Estimates for ideal, clean interfaces

estimated r2SCAN+rVV10 predicts that a Ba₃P₂O₈(0001)/SrZnO₂(001) junction has a work of separation per unit area of 0.63 J m⁻².
estimated r2SCAN+rVV10 gives a SrAg₅(101̄0)/SnSe(111) (Cmcm) junction (remark: this method failed a lab check: work of separation) a work of separation per unit area of 1.26 J m⁻².
estimated r2SCAN+rVV10 predicts that a NiSi₂(111)/CoF₂(110) junction (remark: this method failed a lab check: work of separation) has a work of separation per unit area of 1.06 J m⁻².
estimated r2SCAN+rVV10 predicts that a NiSi(111)/Ag(111) junction has a work of separation per unit area of 2.23 J m⁻².
estimated r2SCAN+rVV10 gives a WSi₂(101)/Fe(100) junction a work of separation per unit area of 4.29 J m⁻².
estimated r2SCAN+rVV10 predicts that a Dy(0001)/Nb₅N₆(0001) junction has a work of separation per unit area of 3.22 J m⁻².
estimated r2SCAN+rVV10 gives C2/m Nb2Se(100) on Immm Ti3B4(001) a work of separation per unit area of 2.69 J m⁻².
estimated r2SCAN+rVV10 gives a LaPb₃(110)/InTaO₄(010) junction (remark: this method failed a lab check: work of separation) a work of separation per unit area of 1.46 J m⁻².